compound; symmetry; theory; sunlight absorbed by an opaque piece [%]
tetragonal Sc₅TiAu₄; P4/mmm; ML-r²SCAN; 42
monoclinic Sr₂Ge₆Mo₆P₃; P2₁/m; ML-r²SCAN; 51
tetragonal La₈Fe₈Ge₂Sb₁₁; I4̄2d; ML-r²SCAN; 53
NbFeSi2Ir8; I-4; ML-r²SCAN; 38
orthorhombic Pd₂Cu₂Zn₇; Imm2; ML-r²SCAN; 26
tetragonal Hf₉TaV₃Zn₈Ir₃; P4/mmm; ML-r²SCAN; 44
monoclinic Ti₆AlSn₂W₂C₆; Pm; ML-r²SCAN; 46
hexagonal ZrTiB₂; P6₃/mmc; ML-r²SCAN; 50
rhombohedral La₈RhPt₃Te₄; R3̄m; ML-r2SCAN+rVV10; 60
monoclinic TaPd₃Au; C2/m; ML-r²SCAN; 42
tetragonal Al₅Ni₂Ru; I4/mcm; ML-r²SCAN; 43
tetragonal Sr₆Ti₃Fe₅OsO₂₄; I4̄; ML-r2SCAN+U; 77
monoclinic Mg₂₁In₃Cu₈Pt₁₆; Pm; ML-r²SCAN; 28
hexagonal Ti₃Nb₃Sn₂Si; P6̄2m; ML-r²SCAN; 43
tetragonal SrRu₂Ir₂C; P4/mmm; ML-r²SCAN; 39
orthorhombic La₂Gd₂Al; Immm; ML-r²SCAN; 38